Estimated by a model fitted to DFT

a Pnnm CrB4(101)/P4/nmm BiOCl(001) stack was studied in ML-predicted r2SCAN+rVV10 (remark: this method failed a lab check: work of separation), where its interface separation energy equals 0.7 J/m^2. P6222 TaGe2(10-10) on Fd-3m MgCu2(100) was studied in ML-predicted r2SCAN+rVV10, where its interface separation energy equals 2.72 J/m^2. Within ML-predicted r2SCAN+rVV10, a P4/mmm CuAu(001)/R-3m PdCoO2(01-12) stack is found to have an interface separation energy of 2.32 J/m^2. Within ML-predicted r2SCAN+rVV10, the interface between CoAl(110) and B-terminated rhenium diboride-type ReB2(0001) (remark: this method has passed no lab check, and failed one on pairs that react) is found to have a work of interfacial separation per unit area of 3.32 J/m^2.